Machine-learning estimates, not calculations

HfO2 (Pca21), Nb substituting for Hf immediately neighbouring interstitial H; ML-predicted HSE06 (remark: shallow levels aren't counted); +1/0 thermodynamic level (from VBM) 3.72 eV